Surrogate-model predictions

orthorhombic FeSe₂ (010)/cubic ZnRh₂O₄ (110) junction by ML-predicted r²SCAN+rVV10 → work of separation (WoS) 1.96 J/m2